compound; symmetry; method; estimated band gap [eV]
CsPd15S2; #147; ML-DFT-PBEsol; 0.0
SrBiMoRuO6; #7; ML-r2SCAN+U; 0.4